ML-DFT (r2SCAN) gives CaZnSeF (P2_1) a static dielectric constant of 13.4. ML-DFT (r2SCAN) predicts that MnZrO3 (R-3) has a static dielectric constant of 19.0. ML-DFT (r2SCAN) gives Ca7CeNb3N11 (C2/c) a static dielectric constant of 31.9. ML-DFT (r2SCAN) gives PtW2O8 (P2_13) a static dielectric constant of 7.9. ML-r²SCANh predicts that Ba2Hf4MgMnO12 (C2) has a static dielectric constant of 22.4. ML-DFT (r2SCAN) gives SrTaO2N (Pmc2_1) a static dielectric constant of 64.6. ML-r²SCAN and r²SCAN+rVV10 gives NaBrO2·3H2O (P-1) a static dielectric constant of 4.73. ML-r²SCAN+U and HSE06 predicts that BaCa6Mg2P6O24 (P1) has a static dielectric constant of 11.1.